Surrogate-model predictions for possibly hypothetical materials (not calculations)

BaNi₅Sn₈O₂₂ (No. 194) by ML-r2SCAN+U -> effective mass of holes 8.2 m0
magnesium gallate (No. 8) by ML-r2SCAN -> effective mass of holes 3.7 m0
BaSrZnO₃ (No. 63) by ML-r2SCAN -> effective mass of holes 2.51 m0
Rb₂SiTe₃Se₂O₇ (No. 2) by ML-r2SCAN+rVV10 -> effective mass of holes 2.98 m0